Read every value below as a machine-learned estimate of what the stated method would give, not as a calculation or measurement. Some random noise has been added.

The dopant segregation energy (best interface site relative to the semiconductor interior, negative if the interface is preferred) for the Au interstitial at the interface of Si(001) with an overlayer of Lu (remark: an idealized interface), according to ML-predicted r2SCAN meta-GGA, is about -3.4 eV.
Within the ML-predicted HSE06 hybrid DFT approximation, the E_bind for neutral defects (isolated defects minus complex) for Ba on Ge's site next to Br on Si's site in zinc-blende SiGe (F-43m, an ordered alloy) takes the value 3.5 eV.
The binding energy E_b (> 0 is attractive) for neutral defects obtained with ML-predicted HSE06 hybrid DFT for a Fe–vacancy defect pair (Fe_Mo–V_Mo) in 2H-molybdenum disulfide is about 0.72 eV.
The value we adopt for the ML-predicted HSE06 hybrid DFT complex binding energy (positive if bound) for neutral pair from neutral constituents of O on Te's site next to interstitial Pd in zinc-blende CdTe (F-43m) is 0.3 eV.
The ML-predicted r2SCAN meta-GGA number for the separation energy per unit area (after relaxation, impurity kept on the side that minimizes the energy) of a film of Bi(0001) on MgB-terminated aluminium diboride-type MgB2(10-14) with an amount of F equivalent to 1 ML at the interface (remark: not checked against measurements) is 0.13 J m-2.
